Estimates, from a fitted model

Columns: ML-estimated refractive index; ML-estimated Debye temperature [K]; ML-estimated bulk modulus [GPa]; ML-estimated highest Raman-active frequency [meV]; ML-estimated mean atomic volume [Å³]
Na2Mg2Cr3O12: 1.9 440 51 121 13.08
C₀.₉₇P₀.₀₃ (P6₃/mmc): 2.5 850 108 203 8.94
KZnSClO₄: 1.5 290 27.4 149 17.11
potassium tetraiodozincate: 1.8 110 10.8 23.1 41.5
BaMgZnN₂: 2.5 370 82 76.1 16.07
Rb₆CdAgI₉: 1.8 110 13.0 17.3 43.5
CeNdMoO6: 2.1 360 107 104 14.22
Ti₄MgCu₃SiO₁₄: 2.3 620 189 106 10.08
HAlTiO4: 2.0 740 145 212 9.33
LiAl0.85Ga0.15C2N4: 1.8 520 62 270 11.50
BaH₄NF₃: 1.5 310 31.3 306 10.88
Ca₇Mg₂IrC₄O₁₉: 1.8 480 100 184 11.55
Zn₂CS₂O₆ (Pnma): 1.7 340 48.0 196 13.38
CuAs₀.₉₂In₀.₀₈S₂: 3.6 290 48.1 46.7 19.56
Be₃Ga₂Ge₆O₁₈: 1.7 550 149 130 12.11
Ge₀.₈₈Si₀.₁₂O₂: 1.7 410 62 128 12.79
KZnCClO₃: 1.6 300 36.3 193 17.30
Cu2Pb0.25Hg0.75I4: 2.5 120 19.6 21.1 33.0
GaTa0.9Nb0.1O4: 2.2 500 217 108 10.72
Ba₀.₉₇Ca₀.₀₃MgAsF: 2.5 310 51 39.8 23.0
calcium phosphide: 2.7 360 48.4 36.9 27.0
SiNiO₃: 1.8 660 141 124 10.12
O₈Rb₂SSmTi: 1.8 360 66 137 15.24
NaCo0.6Sn1.4O4: 1.9 430 125 89.3 12.19